Estimates from a network trained on simulations for possibly hypothetical materials

compound & functional & shortest interatomic distance across the interface [Å] \\
\hline
Pm-3m CoGa(110) on a Pnma SrV2O6(100) substrate, fit 2 & ML-r2SCAN+rVV10 & 1.9 \\
Fd-3m CoAl2O4(110) on a Fd-3m ZnAl2O4(110) substrate & ML-r2SCAN+rVV10 & 1.8 \\
P-6m2 WC(10-11) on an I-42d CdSiAs2(110) substrate & ML-r2SCAN+rVV10 & 2.1 \\
Pnma Ca2Ge(011) on a F-43m AlSb(110) substrate & ML-r2SCAN+rVV10 & 2.5 \\
Pnma Pt3Ge2(001) on a P6_3/mmc BN(0001) substrate & ML-r2SCAN+rVV10 & 3.1 \\
P6_3/mmc BaAgP(10-10) on a Pm-3m KHgF3(100) substrate & ML-r2SCAN+rVV10 & 2.2 \\
Fm-3m Pd(111) on a Pn-3m Cu2O(110) substrate, fit 2 & ML-r2SCAN+rVV10 & 2.2 \\
I-42d CuGaTe2(110) on a R-3m MgB9N(10-11) substrate & ML-r2SCAN+rVV10 & 2.0 \\